A fitted model's guesses for known or invented materials (not simulated directly).

At the ML-r2SCAN+rVV10 with HSE06 band edges level, trigonal CaCd$_{2}$P$_{2}$ (10$\bar{1}$1) on a cubic NaF (100) substrate shows a conduction-band edge of CaCd$_{2}$P$_{2}$ above that of NaF of -1.94 eV. At the ML-r2SCAN+rVV10 with HSE06 band edges level, hexagonal CdS (11$\bar{2}$0) on a cubic Si (110) substrate, coincidence cell 3 shows a conduction-band edge of CdS above that of Si of -0.42 eV.